compound & symmetry & theory & k²_max (thickness-shear mode) [%] \\
\hline
tetragonal Ag$_2$La$_2$O$_2$SeS & No. 99 & ML-r2SCAN & 0.3 \\